Values estimated by a neural network for materials that may not exist

1. rhombohedral Al2Ge3N4 (space group R-3m): ML-HSE06 hybrid DFT estimated energy gap 0.06 eV